Estimated by a model fitted to DFT

baddeleyite (ZrO2), tellurium–hydrogen complex (Te_O–H_i) by surrogate hybrid DFT (HSE06) => E_bind (neutral pair from neutral constituents, positive if bound) 0.49 eV
alpha-quartz SiO2 in P3_221, fluorine–chromium complex (F_O–Cr_i) by surrogate hybrid DFT (HSE06) => E_bind ((F_O-Cr_i)••• from F_O• + Cr_i••, positive if bound) -1.79 eV
monoclinic HfO2 in P2_1/c, cobalt–fluorine complex (Co_i–F_i) by ML-predicted hybrid DFT (HSE06) => E_bind (Fermi level at the host's own trapped hole's level, positive if bound) -0.43 eV
cubic BAs in F-43m, Al on B's site next to La on B's site by ML-estimated hybrid DFT (HSE06) => E_bind (neutral pair from neutral constituents, positive if bound) -0.06 eV
corundum (Al2O3), calcium–phosphorus complex (Ca_Al–P_Al) by estimated hybrid DFT (HSE06) => E_bind (neutral pair from neutral constituents, positive if bound) 4.28 eV
4H-SiC, arsenic–ruthenium complex (As_C–Ru_Si) by ML-hybrid DFT (HSE06) => E_bind ((As_C-Ru_Si)× from As_C• + Ru_Si′, positive if bound) 1.15 eV
MgO in Fm-3m, Re on Mg's site next to interstitial Li by ML-hybrid DFT (HSE06) => E_bind (Fermi level at the valence band maximum, positive if bound) -1.22 eV
hexagonal GaN, tungsten–copper complex (W_Ga–Cu_i) by ML-hybrid DFT (HSE06) => E_bind (neutral pair from neutral constituents, positive if bound) 1.33 eV